These calculated values have been blurred a little, so none is exact.

Property: complex binding energy for neutral defects (> 0 is attractive); system: the C interstitial next to a substitutional Au impurity in silicon (Si) (remark: Au_Si–C_i can rearrange into a lower defect); approximate HSE value: 1.2 eV.
The complex binding energy for neutral defects (> 0 is attractive) that approximate HSE assigns to the H interstitial next to substitutional Sn on the In site in bixbyite indium oxide (Ia3̄) is -0.45 eV.
The short answer is that the approximate HSE complex binding energy for neutral defects (> 0 is attractive) for the Zn–vacancy pair in silicon (Si) is 2.32 eV.
Within approximate HSE, the complex binding energy for neutral defects (> 0 is attractive) for substitutional Si on the Hf site next to substitutional Si on the Hf site in monoclinic hafnium oxide comes to about 0.52 eV.
At the approximate HSE level, the complex binding energy for neutral defects (> 0 is attractive) for substitutional Si on the B site next to substitutional O on the N site in hexagonal boron nitride is about 2.35 eV.
The approximate HSE complex binding energy for neutral defects (> 0 is attractive) for a Zr vacancy defect next to substitutional F on the O site in baddeleyite (zirconia) (remark: the host may rearrange around F_O–v_Zr(0); F_O–v_Zr can rearrange into a lower defect; the host may rearrange around v_Zr(0); v_Zr can rearrange into a lower defect) is about 4.13 eV.
Within approximate HSE, the complex binding energy for neutral defects (> 0 is attractive) for an Al vacancy defect next to substitutional Hf on the Al site in rhombohedral lanthanum aluminate (R3̄c) comes to 3.89 eV.
Within the approximate HSE approximation, the complex binding energy for neutral defects (> 0 is attractive) for substitutional C on the N site next to substitutional Be on the B site in h-boron nitride takes the value 0.6 eV.
Approximate HSE | P on C's site next to Ti on Si's site in 4H-SiC (P63mc) | complex binding energy for neutral defects (> 0 is attractive) | about 1.5 eV
The approximate HSE value of the complex binding energy for neutral defects (> 0 is attractive) for substitutional In on the Ga site next to substitutional F on the N site in gallium nitride (GaN) is about 0.6 eV.
